# Learned estimates of DFT results for possibly hypothetical materials (not calculations)

compound, symmetry, system, method, remark, trap depth Ec − Et (+/0) [eV]
orthorhombic KCaF3, "Pnma, orthorhombic", Se-on-F substitution, ML-DD-RSH-CAM, further charges may be stable, 6.17
SrSON2, "P1, triclinic", Li-on-Sr substitution, ML-HSE, further charges may be stable, 4.86
SrZr4(AsO4)6, "R-3, rhombohedral", Nb-on-Zr substitution, ML-DD-RSH-CAM, further charges may be stable, 2.98
FePm2O4, "P42/mbc, tetragonal", vanadium-on-Fe substitution, ML-r²SCAN with HSE06 band edges, further charges may be stable; 4f levels left out, 1.05
RbY3Zn2Se7, "P21, monoclinic", I-on-Se substitution, ML-r²SCAN+rVV10 with HSE06 band edges, further charges may be stable, 0.07
ZnZrNb2O8, "P2, monoclinic", Au-on-O substitution, ML-DD-RSH-CAM, further charges may be stable, 2.10
MnGaSe2, "I-42d, tetragonal", Ga interstitial, ML-r²SCAN with HSE06 band edges, further charges may be stable, 0.26
Mg4TiN4, "P-1, triclinic", O-on-N substitution, ML-r²SCAN with HSE06 band edges, further charges may be stable, 0.11